Machine-learning estimates, not calculations

At the surrogate DFT-HSE06 level, the complex formed by a Re-on-Sn substitution and a Mo-on-Sn substitution in romarchite (SnO) (remark: shallow levels aren't counted) shows a (+2/+1) defect level above the top of the valence band of 0.28 eV.
At the ML-DFT-HSE06 level, the complex formed by a Fe interstitial and a Sr-on-Hf substitution in monoclinic HfO$_2$ (remark: shallow levels aren't counted) shows a (+2/+1) defect level above the top of the valence band of 1.18 eV.
At the estimated DFT-HSE06 level, the complex formed by a Mn interstitial and a C-on-P substitution in cubic GaP (remark: shallow levels aren't counted) shows a (0/-1) defect level above the top of the valence band of 1.8 eV.
According to ML-estimated DFT-HSE06, Ag on Ga's site next to B on Ga's site in wurtzite GaN [P63mc] (remark: shallow levels aren't counted) has a (0/-1) defect level above the top of the valence band of 0.93 eV.
According to estimated DFT-HSE06, Br on F's site next to Ti on Ca's site in CaF2 [Fm-3m] (remark: shallow levels aren't counted) has a (-1/-2) defect level above the top of the valence band of 9.34 eV.
According to ML-predicted DFT-HSE06, As on N's site next to As on N's site in wurtzite AlN [P63mc] (remark: shallow levels aren't counted) has a (+2/+1) defect level above the top of the valence band of 1.8 eV.
At the surrogate DFT-HSE06 level, the complex formed by a Na-on-Al substitution and a Lu-on-Al substitution in sapphire (Al$_2$O$_3$) (remark: shallow levels aren't counted) shows a (0/-1) defect level above the top of the valence band of 1.32 eV.
According to estimated DFT-HSE06, the complex formed by a Sc-on-Ge substitution and a Li-on-Ge substitution in rutile GeO$_2$ (remark: shallow levels aren't counted) has a (-1/-2) defect level above the top of the valence band of 1.52 eV.
According to ML-DFT-HSE06, the complex formed by a Se-on-O substitution and a N-on-O substitution in hexagonal La$_2$O$_3$ (remark: shallow levels aren't counted) has a (+4/+3) defect level above the top of the valence band of 1.62 eV.
At the surrogate DFT-HSE06 level, the complex formed by a Sn-on-Zr substitution and a Ni-on-Si substitution in tetragonal ZrSiO$_4$ [I4$_1$/amd] (remark: shallow levels aren't counted) shows a (0/-1) defect level above the top of the valence band of 2 eV.
At the estimated DFT-HSE06 level, the complex formed by a Se-on-O substitution and a Sc-on-Ga substitution in monoclinic InGaZnO$_4$ [P2/m] (modeled as an ordered alloy) (remark: shallow levels aren't counted) shows a (+1/0) defect level above the top of the valence band of 1.01 eV.
According to ML-estimated DFT-HSE06, the complex formed by a Zr vacancy defect and a Ca-on-Zr substitution in monoclinic ZrO$_2$ (remark: shallow levels aren't counted) has a (-4/-6) defect level above the top of the valence band of 2.67 eV.
At the ML-estimated DFT-HSE06 level, Ga on Hf's site next to interstitial H in HfZrO4 [Pc] (an ordered alloy) (remark: shallow levels aren't counted) shows a (0/-2) defect level above the top of the valence band of 4.23 eV.
At the ML-estimated DFT-HSE06 level, Ca on La's site next to Mo on Al's site in rhombohedral LaAlO3 [R-3c] (remark: shallow levels aren't counted) shows a (+1/0) defect level above the top of the valence band of 3.1 eV.
According to surrogate DFT-HSE06, Ga on Si's site next to H on Si's site in 4H-SiC [P63mc] (remark: shallow levels aren't counted) has a (-1/-2) defect level above the top of the valence band of 0.88 eV.
According to surrogate DFT-HSE06, Hf on Si's site next to In on Si's site in β-Si3N4 [P63/m] (remark: shallow levels aren't counted) has a (-2/-3) defect level above the top of the valence band of 5.33 eV.
At the ML-estimated DFT-HSE06 level, the complex formed by a Cl-on-S substitution and a C-on-Zn substitution in zinc-blende ZnS [F$\bar{4}$3m] (remark: shallow levels aren't counted) shows a (+3/+1) defect level above the top of the valence band of 0.88 eV.
At the ML-predicted DFT-HSE06 level, the complex formed by a Si-on-O substitution and a Fe-on-Ti substitution in rutile (TiO$_2$) (remark: shallow levels aren't counted) shows a (+2/+1) defect level above the top of the valence band of 2.56 eV.
At the surrogate DFT-HSE06 level, Ti on Zn's site next to interstitial Li in wurtzite ZnO [P63mc] (remark: shallow levels aren't counted) shows a (+2/+1) defect level above the top of the valence band of 2.33 eV.
At the ML-estimated DFT-HSE06 level, Be on In's site next to P on O's site in bixbyite In2O3 [Ia-3] (remark: shallow levels aren't counted) shows a (+2/0) defect level above the top of the valence band of 2.36 eV.
According to estimated DFT-HSE06, the complex formed by a Na-on-Ga substitution and a Cl-on-O substitution in beta-Ga$_2$O$_3$ (remark: shallow levels aren't counted) has a (+1/0) defect level above the top of the valence band of 0.95 eV.
At the surrogate DFT-HSE06 level, the complex formed by a Mn interstitial and a Li interstitial in B1 MgO (remark: shallow levels aren't counted) shows a (+5/+4) defect level above the top of the valence band of 0.6 eV.
At the ML-DFT-HSE06 level, As on Si's site next to interstitial Cu in zinc-blende SiGe [F-43m] (an ordered alloy) (remark: shallow levels aren't counted) shows a (+2/0) defect level above the top of the valence band of 0.59 eV.
According to ML-estimated DFT-HSE06, the complex formed by a Sr-on-Ti antisite and a Si-on-Sr substitution in antiferrodistortive SrTiO$_3$ (remark: shallow levels aren't counted) has a (+2/0) defect level above the top of the valence band of 1.06 eV.
At the surrogate DFT-HSE06 level, the complex formed by an Y-on-W substitution and a Mg-on-W substitution in 2H-WS$_2$ (remark: shallow levels aren't counted) shows a (0/-1) defect level above the top of the valence band of 0.41 eV.